Rough figures, taken from calculations and perturbed at random

- zinc-blende AlAs, potassium hopping between interstitial positions, charge state +1: approximate r2SCAN meta-GGA migration barrier for 3D percolation 1.23 eV
- fcc Cu, vacancy-assisted diffusion of substitutional nickel on copper sites: approximate r2SCAN meta-GGA migration barrier for 3D percolation 1.42 eV
- BN (space group P63/mmc), Sb migration by the interstitial mechanism, hexagonal, charge +1, unpaired electrons: 2: approximate HSE06 hybrid DFT migration barrier in the (0 0 1) plane 0.1 eV
- WC-type TaN, vacancy-assisted diffusion of substitutional zirconium on tantalum sites: approximate r2SCAN meta-GGA migration barrier for 3D percolation 3.9 eV
- bixbyite Sc2O3, hydrogen hopping between interstitial positions, charge state -1: approximate r2SCAN meta-GGA migration barrier for 3D percolation 2.01 eV
- wurtzite AlN, vacancy-assisted diffusion of substitutional iron on aluminum sites, charge state -3, unpaired electrons: 5: approximate r2SCAN meta-GGA migration barrier in the (0 0 1) plane 2.65 eV
- hcp Ti, vacancy-assisted diffusion of substitutional rhenium on titanium sites: approximate r2SCAN meta-GGA migration barrier in the (0 0 1) plane 1 eV
- zircon-type HfSiO4, magnesium hopping between interstitial positions, charge state +2: approximate r2SCAN meta-GGA migration barrier height along [0 0 1] 0.37 eV
- β-Si3N4, boron hopping between interstitial positions, charge state -1: approximate HSE06 hybrid DFT migration barrier height along [0 0 1] 0.83 eV
- GaN (space group P63mc), Mg migration by the vacancy mechanism, wurtzite, on Ga's site, paired with a vacancy of Ga, charge -4: approximate HSE06 hybrid DFT (remark: The guest and the vacancy have formal charges of one sign, so they may repel, and be kept together only by the definition) migration barrier in the (0 0 1) plane 2.02 eV
- garnet Y3Al5O12, magnesium hopping between interstitial positions, charge state +2: approximate r2SCAN meta-GGA migration barrier for 3D percolation 0.93 eV
- 3C-SiC, nitrogen hopping between interstitial positions, charge state 0, unpaired electrons: 1: approximate r2SCAN meta-GGA migration barrier for 3D percolation 2.79 eV
- rock-salt TiN, vacancy-assisted diffusion of substitutional rhenium on titanium sites: approximate r2SCAN meta-GGA migration barrier for 3D percolation 4.03 eV
- ordered zinc-blende InGaAs2, vanadium hopping between interstitial positions, charge state +2, unpaired electrons: 3: approximate r2SCAN meta-GGA migration barrier in the (0 0 1) plane 1.28 eV
- bixbyite In2O3, vacancy-assisted diffusion of substitutional iron on indium sites, charge state -3, unpaired electrons: 5: approximate r2SCAN meta-GGA migration barrier for 3D percolation 1.59 eV
- zinc-blende BAs, vacancy-assisted diffusion of substitutional silicon on boron sites, charge state -2: approximate r2SCAN meta-GGA migration barrier for 3D percolation 3.07 eV